Surrogate-model predictions

Calculations on the Se–Co complex (Se$_{\mathrm{O}}$–Co$_{\mathrm{i}}$) in cassiterite (tin dioxide) with ML-estimated HSE06 yield a binding energy (positive if they attract) (Se_O(0) + Co_i(+2) → Se_O–Co_i(+2)) of 0.2 eV.
Calculations on the Ga–La complex (Ga$_{\mathrm{Zr}}$–La$_{\mathrm{Zr}}$) in HZO (HfZrO$_{4}$) (Pc, monoclinic) (an ordered alloy) with ML-estimated HSE06 (remark: shallow levels aren't counted) yield a transition level above valence band (+2/+1) of 0.41 eV.